| compound | space group | theory | result |
|---|---|---|---|
| Ca5Ni2Sb | I4/mcm | ML-r2SCAN | colour CIELAB (L*) 71.1 |
| Sc2Co2Pd2CdGd | P4mm | ML-r2SCAN | magnetisation 0.286 T |
| RbPO(OH)4 | P-1 | ML-r2SCAN | distance to the next valence band 0.009 eV |
| NbZr3C4 | Pm-3m | ML-r2SCAN | highest phonon frequency 663 cm-1 |